Rough figures, taken from calculations and perturbed at random.

Modelling In2Se3-tet on MoSSe with approximate r2SCAN+rVV10 with HSE06 band edges, one finds that the E_c(In2Se3-tet) - E_c(MoSSe) is about -0.62 eV.
What does approximate DFT (r2SCAN) give for the migration barrier in the (0 0 1) plane of vacancy-mediated calcium diffusion on the zinc sublattice in ZnO (P6_3mc, hexagonal, wurtzite, doubly negative)? 0.99 eV.
According to approximate DFT (r2SCAN), the site energy w.r.t. the main interface site (substituting for P, 1st In0.5Ga0.5P atomic layer) for Bi substituting for P at the In0.5Al0.5P/In0.5Ga0.5P(001) heterointerface (1.55×10¹⁴ atoms/cm²) equals 0.1 eV.
What does approximate hybrid DFT (HSE06) give for the binding energy E_b for Al_Hf⁻¹ + Ca_Hf⁻² -> (Al_Hf–Ca_Hf)⁻³ (positive means attraction) of aluminum on the hafnium site complexed with calcium on the hafnium site in monoclinic HfO2 (P2_1/c, monoclinic)? -0.03 eV.
System: a sulfur-vacancy complex in diamond-cubic Ge (Fd-3m, cubic); functional: approximate hybrid DFT (HSE06); (0/-1) level relative to the valence band maximum: 0.5 eV.
This section concerns the ML WSSe (S side down)/ZrC(100) interface, whose unrelaxed interfacial cleavage energy in approximate r2SCAN+rVV10 is about 0.4 J/m2.
For reference, the approximate hybrid DFT (HSE06) metastable (0/-1) level's depth below the conduction band minimum for silicon on the hafnium site complexed with the oxygen self-interstitial in ZrHfO4 (Pc, monoclinic, ordered alloy structure) is 2.26 eV.
For Zr on Al's site next to a vacancy of Al in wurtzite AlN (P63mc), the (+2/+1) level's depth below the conduction band minimum at the approximate hybrid DFT (HSE06) level of theory is 5.6 eV.
For carbon at a substitutional site complexed with a hydrogen interstitial defect in alpha-Ge (remark: at or just beyond a band edge in HSE06), the (+1/0) level's depth below the conduction band minimum expected from approximate hybrid DFT (HSE06) is about 0.3 eV.
In this work, the (+2/+1) level relative to the valence band maximum for lanthanum on the hafnium site complexed with lanthanum on the hafnium site in HfO2 (Pca2_1, orthorhombic) (remark: the host may rearrange around La_Hf–La_Hf(+2); the host may rearrange around La_Hf–La_Hf(+1)) at the approximate hybrid DFT (HSE06) level is about 0.4 eV.
Going by approximate dielectric-dependent hybrid + spin-orbit coupling, the E_c(Ba0.5Sr0.5Zr0.25Sn0.75O3) - E_c(PbZrO3) for the junction between PbZrO3 and Ba0.5Sr0.5Zr0.25Sn0.75O3, (001) orientation, at the in-plane lattice constant of Ba0.5Sr0.5Zr0.25Sn0.75O3 (remark: this method failed a lab check: barrier for electrons) should be 0.1 eV.
For a system consisting of a vacant silicon site complexed with a hydrogen interstitial defect in beta-Si3N4 (P6_3/m, hexagonal) (remark: the host may rearrange around v_Si–H_i(+1); the host may rearrange around v_Si–H_i(0)), the approximate hybrid DFT (HSE06) (+1/0) level relative to the valence band maximum is about -0.22 eV.
If you need the highest saddle-point energy for solute jumps for vacancy-mediated germanium diffusion on the copper sublattice in Cu (Fm-3m, cubic, fcc), approximate DFT (r2SCAN) gives 0.2 eV.
The approximate DFT (r2SCAN) result for the binding energy E_b for Ge_Ga⁺¹ + Zr_Ga⁺¹ -> (Ge_Ga–Zr_Ga)⁺² (positive means attraction) of germanium on the gallium site complexed with zirconium on the gallium site in β-Ga2O3 (C2/m, monoclinic) is about -0.21 eV.
Question: For germanium on the silicon site complexed with magnesium on the silicon site in β-Si3N4 (remark: Ge_Si–Mg_Si(-2) is lower with its parts further apart), what is the (-1/-2) level relative to the valence band maximum in approximate PBE0? Answer: 2.0 eV.
